Neural-network predictions for possibly hypothetical materials (not calculations)

With ML-r²SCAN, we obtain for LaPt2Ga3 (P1) a total DOS at the Fermi energy calculated with SOC of 0.376 per eV per atom.
With ML-r2SCAN+U shifted to the HSE06 gap, we obtain for orthorhombic CoY₄O₇ (Cmcm, no. 63) a double refraction for 589 nm light of 0.050.
Calculations on the (1-10) surface of ScAlO3 (P-1) with ML-r²SCAN yield an energy of occupied surface states above the valence band maximum of 0.532 eV.
With ML-r2SCAN+rVV10, we obtain for rhombohedral Rb₂K₂CaAs₂ (R3̄m, no. 166) an in-plane (ab) hole effective mass of 2.80 m0.
With ML-r²SCAN, we obtain for orthorhombic Sc₆PdIn₅ (Cmmm, no. 65) an interband ε_2 at 2 eV of 16.7.
With ML-r²SCAN, we obtain for trigonal CaSrAg₂Zn₂ (P3̄m1, no. 164) a modulus of elasticity of 40.1 GPa.
Calculations on tetragonal Pt₂GeO₄ (I4/mcm, no. 140) with ML-r2SCAN+rVV10 yield a ρ_calc of 10.0 g cm⁻³.
With ML-r²SCAN, we obtain for monoclinic Mg₁₁Pd₄In₉ (Cm, no. 8) an interband ε_2 at 2 eV of 21.0.
With ML-r2SCAN+rVV10, we obtain for trigonal La₄Bi₂S₉ (P3̄c1, no. 165) a minimum lattice contribution to the thermal conductivity of 0.487 W/(m K).
Calculations on PbMg2O4 (Imma) with ML-r²SCAN yield a phonon contribution to the Helmholtz free energy (T = 100 K) of 65.4 meV per atom.
Calculations on Nb4In2CP (P-3m1) with ML-r²SCAN yield a plasma frequency along the direction where it is lowest of 2.24 eV.
Calculations on cubic Cr₈Sn₈Se₅S₃₅ (Im3̄m, no. 229) with ML-r2SCAN+rVV10 yield a site magnetic moment (max.) of 2.79 μB.